Task: estimate the ML-DFT-r2SCAN result for a stack with a mixed oxide of aluminum (50%) and magnesium (50%) between amorphous SiO2 and amorphous HfO2 (remark: a learned potential made the glass; this method failed a lab check; the HfO2 is largely crystalline).
Answer: threshold shift -0.129 V

Q: What does ML-r2SCAN+rVV10 give for amorphous SnO2-GeO2-WO3-Al2O3 (27.7 mol% GeO2, 22.6 mol% WO3 and 2.6 mol% Al2O3, balance SnO2) (remark: a learned potential made the glass)?
A: The Young's modulus is 77 GPa.

Q: What does ML-DFT-r2SCAN give for crystalline Hf3MoN4 on amorphous HfO2 (remark: a learned potential made the glass)?
A: The unrelaxed work of separation is 2.45 J/m².

Q: What does ML-DFT-r2SCAN give for Ba3Sr3Co8Ag4Pd4 (Immm)?
A: The formation energy is -0.08 eV per atom.